Q: What does ML-r2SCAN meta-GGA give for the (021) surface of Ba2ZnSb2 in Ibam?
A: The VBM depth below vacuum is 3.09 eV.

Q: What does ML-r²SCAN+rVV10 give for K3TaS4 in #62 (remark: without LO-TO splitting)?
A: The highest phonon wavenumber at q = 0 (without LO–TO splitting) is 452 1/cm.

Task: estimate the ML-r²SCAN+rVV10 result for Sb (0001)/1L-HfS2.
Answer: Wad (unrelaxed) 0.25 J/m2

Task: estimate the ML-r2SCAN meta-GGA result for the (10-10) surface of PtSn in P63/mmc.
Answer: S adsorption energy (r2SCAN) -0.15 eV

Q: What does ML-r2SCAN meta-GGA give for Ba4Sr6Zn2In in #47?
A: The E_f is -0.13 eV/atom.

Task: estimate the ML-r²SCAN with hybrid band edges result for the 4H-SiC/a-Hf0.7Lu0.3O1.85 interface (remark: a learned potential made the glass; this method failed a lab check).
Answer: electron barrier height 0.72 eV

Q: What does ML-r2SCAN meta-GGA give for Y dissolved in Cu at 650 K?
A: The free energy of grain boundary segregation is -1.43 eV.

Q: What does ML-r2SCAN meta-GGA give for Cu2ZnZrS4 in #131?
A: The conduction-band effective mass is 0.66 mₑ.

Task: estimate the ML-r2SCAN meta-GGA result for Ta4TiMn2Ga in #25.
Answer: shear elastic modulus 90 GPa

Task: estimate the ML-r2SCAN meta-GGA result for Na3HfPu2O6 in #12.
Answer: estimated bandgap 0.00 eV

Q: What does ML-r²SCAN+rVV10 with HSE06 band edges give for Al2AsP (001) (P-4m2) [zincblende (100)] with a Ru (10-10) overlayer (remark: this method failed a lab check)?
A: The ΦBn is 0.78 eV.

Task: estimate the ML-r²SCAN with HSE06 band edges result for Li in an interstitial position in Rb2ZnH4 in #62 (remark: further charges may be stable).
Answer: (+/0) level relative to the valence band maximum 4.22 eV

Q: What does an ML model of a dielectric-dependent hybrid with spin–orbit coupling give for the junction between β-Al0.75Ga1.25O3 and β-Al1.5In0.25Ga0.25O3 on β-Al0.5Ga1.5O3(010) (remark: this method failed a lab check)?
A: The conduction band step from β-Al0.75Ga1.25O3 to β-Al1.5In0.25Ga0.25O3 is 0.16 eV.

Q: What does ML-r²SCAN+rVV10 give for Si51Ge9Se26Te14 glass (remark: a learned potential made the glass)?
A: The density ρ is 3.68 g/cm^3.

Q: What does ML-r2SCAN meta-GGA give for a single zinc impurity atom in Os in #225?
A: The dissolution energy from the elemental solute is 0.85 eV.

Q: What does ML-r²SCAN with HSE06's shift give for amorphous Al63Co37 oxide (remark: a learned potential made the glass; this method failed a lab check)?
A: The estimated band gap energy by the Tauc method is 4.11 eV.